Approximate values from a learned model (not simulated directly)

With ML-DFT-r2SCAN, we obtain for TiIrCu (space group I4mm) an interband ε2 (2 eV) of 20.0.

Calculations on Y3In15Pd16Pt6 (space group Cm) with ML-DFT-r2SCAN yield an interband ε2 (2 eV) of 15.3.

Calculations on VCr2Pd9 (space group P4/mmm) with ML-DFT-r2SCAN yield an interband ε2 (2 eV) of 23.3.

With ML-DFT-r2SCAN, we obtain for LaHfFe2 (space group Pmm2) an interband ε2 (2 eV) of 22.3.

Calculations on CaAl2 (space group Fm-3m) with ML-DFT-r2SCAN yield an interband ε2 (2 eV) of 26.9.

With ML-DFT-r2SCAN, we obtain for Sc3P2Se (space group P6_3/mmc) an interband ε2 (2 eV) of 6.7.

Calculations on MgAg4Au5 (space group P4/mmm) with ML-DFT-r2SCAN yield an interband ε2 (2 eV) of 4.00.

Calculations on Ni2AuZn3 (space group Fmmm) with ML-DFT-r2SCAN yield an interband ε2 (2 eV) of 13.7.

Calculations on Ta8Ti12Si2Rh3Se3 (space group P-6m2) with ML-DFT-r2SCAN yield an interband ε2 (2 eV) of 26.6.

Calculations on Ga5HgSe (space group P4/mmm) with ML-DFT-r2SCAN yield an interband ε2 (2 eV) of 27.3.

With ML-DFT-r2SCAN, we obtain for Sr2Ni4Sb3As (space group P-4m2) an interband ε2 (2 eV) of 7.7.

With ML-DFT-r2SCAN, we obtain for ZrPtZn (space group Cmcm) an interband ε2 (2 eV) of 17.5.

Calculations on HfZnFeRu8Rh7 (space group P1) with ML-DFT-r2SCAN yield an interband ε2 (2 eV) of 41.3.

With ML-DFT-r2SCAN, we obtain for Ca2YAl3Si2Pt (space group P-62m) an interband ε2 (2 eV) of 24.8.

With ML-DFT-r2SCAN, we obtain for BaMgAuGa2 (space group Imm2) an interband ε2 (2 eV) of 21.8.

With ML-DFT-r2SCAN, we obtain for CaAgCuSn (space group F-43m) an interband ε2 (2 eV) of 30.5.

Calculations on Th6Zr9P5N10 (space group Immm) with ML-DFT-r2SCAN yield an interband ε2 (2 eV) of 9.2.

Calculations on SrCu2Sb2O4S2 (space group I4/mmm) with ML-r2SCAN+rVV10 yield an interband ε2 (2 eV) of 1.07.

With ML-r2SCAN+rVV10, we obtain for Y6Al3CuTe5 (space group I-4m2) an interband ε2 (2 eV) of 9.8.

Calculations on Ta3Au4In (space group P4/mmm) with ML-DFT-r2SCAN yield an interband ε2 (2 eV) of 16.8.

Calculations on GeCo3O6 (space group Cmmm) with ML-r2SCAN+U yield an interband ε2 (2 eV) of 2.07.

With ML-DFT-r2SCAN, we obtain for Nb2VRh5B2 (space group P4/mbm) an interband ε2 (2 eV) of 27.3.

Calculations on Sr8N (space group I4/mmm) with ML-DFT-r2SCAN yield an interband ε2 (2 eV) of 5.84.

With ML-DFT-r2SCAN, we obtain for Ge5Ga2Fe12 (space group P4mm) an interband ε2 (2 eV) of 21.0.